Surrogate-model predictions

film of tetragonal FeNi(101) on c-BN(100); ML-r2SCAN+rVV10 (remark: this method failed a lab check: work of separation); interfacial work of separation: 3.56 J/m²
P6422 TaSi2(10-11) on Im-3m Mo(100); ML-r2SCAN+rVV10; interfacial work of separation: 4.94 J/m²
film of tetragonal NbTe4(100) on trigonal Co2AlSi2(11-20); ML-r2SCAN+rVV10; interfacial work of separation: 1.05 J/m²
film of cubic ZrRu(100) on zircon-type HfSiO4(110); ML-r2SCAN+rVV10 (remark: this method failed a lab check: work of separation); interfacial work of separation: 2.03 J/m²